Output of a DFT surrogate for real and hypothetical materials (not simulated directly):

According to ML-r²SCAN, S in Ru at 400 K has a free energy of segregation to grain boundaries of -1.71 eV.

At the ML-r²SCAN level, In in Al at 900 K shows a free energy of segregation to grain boundaries of -0.49 eV.

According to ML-r²SCAN, the Pt host with Re solute at T = 800 K has a free energy of segregation to grain boundaries of 0.00 eV.

At the ML-r²SCAN level, the Ag host with Zn solute at T = 600 K shows a free energy of segregation to grain boundaries of -0.14 eV.

According to ML-r²SCAN, Ni in Ru at 850 K has a free energy of segregation to grain boundaries of -0.38 eV.

At the ML-r²SCAN level, the Cu host with Te solute at T = 400 K shows a free energy of segregation to grain boundaries of -0.97 eV.

At the ML-r²SCAN level, O solute in hcp Co at 600 K shows a free energy of segregation to grain boundaries of -0.89 eV.

According to ML-r²SCAN, the Cu host with Rh solute at T = 450 K has a free energy of segregation to grain boundaries of -0.13 eV.

At the ML-r²SCAN level, the Mo host with K solute at T = 750 K shows a free energy of segregation to grain boundaries of -2.26 eV.

At the ML-r²SCAN level, the Au host with Pt solute at T = 750 K shows a free energy of segregation to grain boundaries of -0.06 eV.

At the ML-r²SCAN level, the Al host with Ba solute at T = 550 K shows a free energy of segregation to grain boundaries of -2.25 eV.

At the ML-r²SCAN level, the Ag host with H solute at T = 700 K shows a free energy of segregation to grain boundaries of 0.01 eV.

At the ML-r²SCAN level, H solute in hcp Co at 550 K shows a free energy of segregation to grain boundaries of -0.18 eV.

According to ML-r²SCAN, Sr in Ag at 550 K has a free energy of segregation to grain boundaries of -0.92 eV.

At the ML-r²SCAN level, P in Ni at 750 K shows a free energy of segregation to grain boundaries of -1.02 eV.

According to ML-r²SCAN, Mg in Cu at 600 K has a free energy of segregation to grain boundaries of -0.46 eV.

According to ML-r²SCAN, the Co host with Br solute at T = 750 K has a free energy of segregation to grain boundaries of -1.19 eV.

At the ML-r²SCAN level, the Ru host with Br solute at T = 900 K shows a free energy of segregation to grain boundaries of -1.53 eV.

At the ML-r²SCAN level, the Ni host with S solute at T = 800 K shows a free energy of segregation to grain boundaries of -1.20 eV.

According to ML-r²SCAN, the Al host with Ru solute at T = 600 K has a free energy of segregation to grain boundaries of -0.48 eV.

According to ML-r²SCAN, O in Al at 550 K has a free energy of segregation to grain boundaries of -0.33 eV.

At the ML-r²SCAN level, the Al host with Hg solute at T = 800 K shows a free energy of segregation to grain boundaries of -0.42 eV.

At the ML-r²SCAN level, the Mo host with Zr solute at T = 700 K shows a free energy of segregation to grain boundaries of -0.61 eV.

According to ML-r²SCAN, the Cu host with O solute at T = 650 K has a free energy of segregation to grain boundaries of -0.83 eV.